# Neural-network predictions

ML-DFT-r2SCAN gives Ba4KPu3O12 in Im-3m, No. 229 a me* of 10.7 m₀. ML-DFT-r2SCAN predicts that the (013) surface plane of TaCoC in Pnma, No. 62 has a WF of 4.31 eV. ML-DFT-r2SCAN gives germanium(111) covered by palladium hydride an interfacial energy of -0.40 J/m^2. ML-r2SCAN+rVV10 gives the (021) surface plane of RbPtNpS3 in Cmcm, No. 63 a specific surface energy of 0.59 J/m^2.